Rough figures, taken from calculations and perturbed at random

approximate r²SCAN predicts that interstitial Fe diffusion in corundum alumina (q = +3, unpaired electrons: 1) (remark: 1 of the search's elastic bands or relaxations gave no result, which could hide a lower path; If the spin changes on the way, to 3 unpaired electrons, the barrier in r2SCAN in the smaller cell could be as low as 3.35 eV; If the spin changes on the way, to 5 unpaired electrons, the barrier in r2SCAN could be as low as 2.87 eV; In HSE06 the form with 5 unpaired electrons is 0.38 eV lower, and its own barrier is 2.80 eV) has a migration barrier (along [0 0 1]) of 3.93 eV.
approximate r²SCAN predicts that Pt migration by the interstitial mechanism in WSe2 (P63/mmc) (bulk 2H, charge 0) has a migration barrier (within the (0 0 1) plane) of 1.17 eV.
approximate r²SCAN predicts that S migration by the vacancy mechanism in HfO2 (P21/c) (monoclinic, on O's site, paired with a vacancy of O, charge 0) has a migration barrier (within the (1 0 0) plane) of 3.28 eV.
approximate r²SCAN predicts that interstitial Pd diffusion in ZnO (zinc oxide) (q = 0) has a migration barrier (in all three dimensions) of 1.34 eV.
approximate HSE gives C migration by the interstitial mechanism in ZrO2 (P21/c) (monoclinic, charge +4) a migration barrier (along [0 0 1]) of 1.03 eV.
approximate HSE predicts that O migration by the interstitial mechanism in BN (P63/mmc) (hexagonal, charge -2) has a migration barrier (within the (0 0 1) plane) of 0.15 eV.
approximate HSE predicts that Be migration by the vacancy mechanism in CdTe (F-43m) (zinc-blende, on Cd's site, paired with a vacancy of Cd, charge -2) (remark: The lowest form's or the saddle's largest moves, in the smaller cell and then in HSE06, add up to over 0.8 Å, so HSE06's value is less sure) has a migration barrier (in all three dimensions) of 1.56 eV.
approximate r²SCAN predicts that Mn migration by the interstitial mechanism in C (Fd-3m) (diamond-cubic, charge +1) has a migration barrier (in all three dimensions) of 2.73 eV.
approximate HSE predicts that interstitial Ni diffusion in zincblende zinc sulfide (q = 0) has a migration barrier (in all three dimensions) of 0.93 eV.
approximate r²SCAN predicts that diffusion of Te-site P via Te vacancies in ZnTe (zinc telluride) (q = +1) has a migration barrier (in all three dimensions) of 2.61 eV.
approximate r²SCAN gives diffusion of Ni-site Pt via Ni vacancies in Ni (nickel) a migration barrier (in all three dimensions) of 2.05 eV.
approximate r²SCAN gives interstitial Cl diffusion in AlN (aluminum nitride) (q = +1) a migration barrier (in all three dimensions) of 1.42 eV.
approximate HSE gives Sn migration by the vacancy mechanism in InP (F-43m) (zinc-blende, on In's site, paired with a vacancy of In, charge -2) a migration barrier (in all three dimensions) of 1.71 eV.
approximate r²SCAN predicts that interstitial Be diffusion in rutile titanium dioxide (q = +2) has a migration barrier (along [0 0 1]) of 0.02 eV.
approximate r²SCAN predicts that interstitial S diffusion in orthorhombic yttrium fluoride (q = +2) has a migration barrier (along [0 1 0]) of 1.45 eV.
approximate r²SCAN predicts that interstitial Br diffusion in hexagonal lanthanum oxide (q = -1) has a migration barrier (within the (0 0 1) plane) of 0.69 eV.
approximate r²SCAN predicts that Mn migration by the interstitial mechanism in In2O3 (Ia-3) (bixbyite, charge +3, unpaired electrons: 4) (remark: r2SCAN's barrier changed by +0.40 eV from the smaller supercell to the larger, so it may not be converged in the cell's size) has a migration barrier (in all three dimensions) of 0.9 eV.
approximate r²SCAN gives F migration by the interstitial mechanism in Ga2O3 (C2/m) (β-phase, charge -1) a migration barrier (along [0 1 0]) of 0.32 eV.
approximate r²SCAN predicts that interstitial He diffusion in GaSb (gallium antimonide) (q = 0) has a migration barrier (in all three dimensions) of 0.71 eV.
approximate HSE predicts that interstitial Zn diffusion in zincblende boron arsenide (q = +2) has a migration barrier (in all three dimensions) of 1.43 eV.
approximate r²SCAN gives interstitial H diffusion in rocksalt titanium carbide a migration barrier (in all three dimensions) of 0.79 eV.
approximate r²SCAN gives Au migration by the vacancy mechanism in TiSi2 (Fddd) (C54, on Ti's site, paired with a vacancy of Ti) a migration barrier (along [0 1 1]) of 4.12 eV.
approximate HSE predicts that interstitial Be diffusion in β-silicon nitride (q = +2) has a migration barrier (along [0 0 1]) of 0.39 eV.
approximate r²SCAN gives interstitial Ti diffusion in bixbyite yttrium oxide (q = +4) (remark: r2SCAN's barrier changed by -0.51 eV from the smaller supercell to the larger, so it may not be converged in the cell's size) a migration barrier (in all three dimensions) of 1.88 eV.